Learned estimates of DFT results for real and hypothetical materials (not calculations).

Ga0.875Al0.125Sb/Ga0.5Al0.5Sb interface on a (001) InP substrate; ML-HSE06+SOC (remark: this method failed a lab check); ΔEc (Al0.5Ga0.5Sb relative to Al0.125Ga0.875Sb): -0.03 eV
BaTe2 in I4/mcm, Br_Te center; ML-r2SCAN+rVV10 with HSE06 band edges (remark: further charges may be stable); (0/−1) thermodynamic transition level above the valence band edge: 0.28 eV
La6Ru2Rh in C2/m; ML-r2SCAN; resistivity ρ at 300 K: 85 μΩ·cm
Zr4Ga3Ge in Pmma, germanium vacancy (V_Ge) diffusion, path: the easiest; ML-r2SCAN on a learned potential's paths; migration barrier Em: 1.54 eV
CuBTe2 in I-42d, interstitial Cu; ML-r2SCAN with HSE06 band edges (remark: further charges may be stable); (0/−1) thermodynamic transition level above the valence band edge: 1.25 eV
KLuCdSe3 in Cmcm, (041) surface, from the bulk band edges; ML-HSE06; ionization energy: 5.39 eV
2L-CdInCl4; ML-r2SCAN+rVV10 (remark: this method failed a lab check); work of separation W_sep: 0.202 J/m2
germanium-tellurium-sulfur glass (44 at.% Ge, 26 at.% Te and 30 at.% S); ML-r2SCAN+rVV10 (remark: a learned potential made the glass); per-atom formation energy: -0.07 eV per atom
ReTe2 in P-1, C_i center; an ML model of the study of a defect (r2SCAN+rVV10, against HSE06's band edges) (remark: further charges may be stable); defect formation energy at mid-gap under the most favorable growth conditions: 3.35 eV
FeAgSe4 in P21/c; ML-r2SCAN; predicted VBM–CBM gap: 0.00 eV
Al0.0625Ga0.9375As0.625P0.375/Ge0.125Si0.875 interface on a (110) Ge substrate; ML-HSE06+SOC (remark: this method failed a lab check); ΔEc (Si0.875Ge0.125 relative to Al0.0625Ga0.9375As0.625P0.375): -0.51 eV
Zn(10-10)/ML TiS3; ML-r2SCAN+rVV10 with HSE06 band edges (remark: this method failed a lab check); φBn: 0.21 eV